Estimates for ideal, clean interfaces

erbium(0001) (P63/mmc) on scandium diboride (10-11) (P6/mmm) by surrogate r2SCAN+rVV10 -> separation work 2.93 J/m²
magnesium(0001)/rutile-type zinc fluoride (100) interface by surrogate r2SCAN+rVV10 (remark: this method has passed no lab check, and failed one on pairs that react) -> ideal work of separation (W_sep) 1.3 J/m²
scandium monotelluride (10-10) (P63/mmc) on YCuS2(001) (Pnma) by surrogate r2SCAN+rVV10 (remark: this method failed a lab check: work of separation) -> separation work 0.77 J/m²
gold(001)/rhombohedral perovskite-type lanthanum aluminate (10−10) interface by surrogate r2SCAN+rVV10 (remark: this method failed a lab check: a work of adhesion's change between two substrates) -> ideal work of separation (W_sep) 0.83 J/m²